the tetragonal PdCuAu₂(115) surface (P4/mmm, no. 123) was studied in ML-RPBE, where its DFT (RPBE) adsorption energy for H* equals -0.09 eV.
Within ML-r²SCAN, the orthorhombic Ba₄Ag₃Al(110) surface (Pmm2, no. 25) is found to have a H adsorption energy (r2SCAN) of -0.60 eV.
the tetragonal V₅O₄(110) surface (I4/m, no. 87) was studied in an ML model of the study of adsorption in HSE06+D4 (starting from r²SCAN's structures), where its adsorption energy E_ads of CO calculated using HSE06 with the D4 dispersion correction equals -1.77 eV.
The (10-12) surface of Ti5RuSb3 (P63/mcm) was studied in an ML model of the study of adsorption in HSE06 (starting from r²SCAN's structures), where its hybrid-DFT (HSE06) adsorption energy for *O equals -2.64 eV.
the monoclinic Pd₂PtTe₆(201̄) surface (C2/m, no. 12) was studied in ML-BEEF-vdW, on RPBE's structures, where its BEEF-vdW hydrogen adsorption energy E_ads equals 0.39 eV.
Within ML-RPBE, the hexagonal Sm₂B₂P₂Ir₃Os₂(112̄1) surface (P6̄m2, no. 187) is found to have a DFT (RPBE) adsorption energy for O* of -1.03 eV.
Within ML-RPBE, the (130) surface of Ta7Mo5 (Cmmm) is found to have a DFT (RPBE) adsorption energy for O* of -2.24 eV.
the hexagonal RhZr₄N₃(101̄1) surface (P6₃/mmc, no. 194) was studied in ML-RPBE, where its DFT (RPBE) adsorption energy for H* equals -0.92 eV.
Within an ML model of the study of adsorption in HSE06 (starting from r²SCAN's structures), the tetragonal YSc₂AuO(311) surface (P4/mmm, no. 123) is found to have a hybrid-DFT (HSE06) adsorption energy for *S of -3.81 eV.
The (1-11) surface of Sc2Ni9Ir (P-1) was studied in ML-RPBE, where its DFT (RPBE) adsorption energy for H* equals -0.70 eV.
Within ML-r²SCAN, the (100) surface of YNb15B16 (Cmm2) is found to have an E_ads of OH (r2SCAN) of -2.24 eV.
the orthorhombic SrCaIr₂(122) surface (Amm2, no. 38) was studied in ML-r²SCAN, where its H adsorption energy (r2SCAN) equals -0.91 eV.
The (112) surface of Ga3Pd (I4/mmm) was studied in ML-r²SCAN, where its H adsorption energy (r2SCAN) equals 0.15 eV.
the orthorhombic ThIrAl(121) surface (Imma, no. 74) was studied in ML-RPBE, where its DFT (RPBE) adsorption energy for C* equals 1.89 eV.
Within ML-RPBE, the tetragonal Ba₂SrB₁₈(212) surface (P4/mmm, no. 123) is found to have a DFT (RPBE) adsorption energy for C* of 2.57 eV.
Within ML-RPBE, the orthorhombic InTaO₄(310) surface (Pbcn, no. 60) is found to have an energy of adsorption of OH (GGA-RPBE) of 1.25 eV.